Estimates for ideal, clean interfaces

Crystal & Theory & Remark & Work of separation [J/m²] \\
\hline
I4/mmm VNi3(112) on I-42d CuGaSe2(101) & ML-predicted r²SCAN+rVV10 & this method failed a lab check: work of separation & 2.17 \\
CsCl-type LiTl(111) deposited on fcc Cu(111) & ML-predicted r²SCAN+rVV10 & - & 1.84 \\